Estimates, from a fitted model

Worth remembering: Tl6Te10Pb has an ML-estimated direct gap of 0.28 eV.
Worth remembering: SrNdAgSe3 has an ML-estimated direct gap of 2.51 eV.